1. TiNb₆Mn₂ (C2/m), (100) surface plane: ML-r2SCAN+rVV10 work function φ 3.85 eV